Properties predicted by machine learning for real and hypothetical materials

| Crystal | Symmetry | Theory | Result |
|---|---|---|---|
| Fe2B (101)/Gd2O3 (110) | - | ML-r²SCAN+rVV10 | shortest film–substrate distance 1.79 angstrom |
| LaBaGe2 | I-42m | ML-r2SCAN | real relative permittivity (n² − k²) at 633 nm 8.5 |
| VB4SbO7 | P63mc | ML-r²SCAN shifted to the HSE06 gap | lowest photon energy with direct absorption coefficient α_dir ≥ 10 μm⁻¹ 2.98 eV |
| C9H11NO5P | C2/m | ML-r²SCAN + spin-orbit coupling | conduction-band spin splitting 0.0 meV |